Within ML-r²SCAN, Sc2RhB6 (Pbam) is found to have a C_abs/V of a small sphere in water (400–700 nm) of 12.5 μm²/μm³.